ML-r2SCAN+rVV10 predicts that Ti1 Zn3 (#187) has a predicted Eg of 0.00 eV.